the (110) Cu2MgSnTe4 surface (space group I-4) was studied in an ML model of the study of adsorption in HSE06 (starting from r2SCAN's structures), where its HSE06 adsorption energy of O equals 1.1 eV. the (22-1) Pd6AuGe surface (space group C2/m) was studied in ML-RPBE, where its adsorption energy of CH3 calculated with the RPBE functional equals 1.0 eV. Within ML-RPBE, the (021) surface of Ca3Zn2Ga3 (space group Cmcm) is found to have an adsorption energy of CO calculated with the RPBE functional of -0.8 eV. the (10-11) CaMgSn2N4 surface (space group R-3m) was studied in an ML model of the study of adsorption in HSE06 (starting from r2SCAN+rVV10's structures), where its HSE06 adsorption energy of O equals 1.2 eV.